Output of a DFT surrogate for possibly hypothetical materials (not simulated directly):

According to ML-r2SCAN+rVV10 shifted to the HSE06 gap, PaCdI6 [C2/m] has a refractive index at long wavelengths of 2.08.
According to ML-r2SCAN+rVV10 shifted to the HSE06 gap, C14H32B2FeO18 [P-1] has a refractive index at long wavelengths of 1.63.
At the ML-r2SCAN+U shifted to the HSE06 gap level, BaCaLu2CoO6 [Cm] shows a refractive index at long wavelengths of 1.97.
At the ML-r2SCAN shifted to the HSE06 gap level, MgCaSb4O12 [P-31m] shows a refractive index at long wavelengths of 1.82.
According to ML-r2SCAN shifted to the HSE06 gap, PtDyF7 [P-3] has a refractive index at long wavelengths of 1.64.
According to ML-r2SCAN shifted to the HSE06 gap, CaSrP4O12 [P1] has a refractive index at long wavelengths of 1.592.
According to ML-r2SCAN+U shifted to the HSE06 gap, ZnPb2F6 [Pa-3] has a refractive index at long wavelengths of 1.76.
At the ML-r2SCAN shifted to the HSE06 gap level, Ta2Mg3O8 [Cmce] shows a refractive index at long wavelengths of 1.82.
According to ML-r2SCAN shifted to the HSE06 gap, TcTl2ClF5 [I4mm] has a refractive index at long wavelengths of 1.80.
According to ML-r2SCAN+U shifted to the HSE06 gap, Li2FeLuP4O14 [P1] has a refractive index at long wavelengths of 1.66.
At the ML-r2SCAN+rVV10 shifted to the HSE06 gap level, C7H8Cl3N4ORe [P-1] shows a refractive index at long wavelengths of 1.89.
At the ML-r2SCAN shifted to the HSE06 gap level, VMg2Be3O6 [C2/m] shows a refractive index at long wavelengths of 1.79.
According to ML-r2SCAN+rVV10 shifted to the HSE06 gap, Zn2Y3LaS8 [Pbca] has a refractive index at long wavelengths of 2.43.
According to ML-r2SCAN shifted to the HSE06 gap, BaSr3TeAuF10 [P3] has a refractive index at long wavelengths of 1.73.
At the ML-r2SCAN+U shifted to the HSE06 gap level, FeAgRb2F6 [Fm-3m] shows a refractive index at long wavelengths of 1.593.
At the ML-r2SCAN+U shifted to the HSE06 gap level, CoFeMg2O4 [P3121] shows a refractive index at long wavelengths of 1.94.